Estimated by a model fitted to DFT

Within estimated HSE06, K on Zr's site next to Sb on Zr's site in monoclinic ZrO2 [P21/c] (remark: shallow levels aren't counted) is found to have a +2/+1 level relative to the VBM of 0.83 eV.